Estimates, from a fitted model

ML-estimated temperature of fusion [K]:
Ga3TeBr6Cl 540
K2Br5B6N5 710
Ag2Sn(AsS3)2 760
Rb2Ge(AsS3)2 760
K3NdF6 1300
Tl2Sn(PS3)2 820
PdAs 990
CsYO2 2000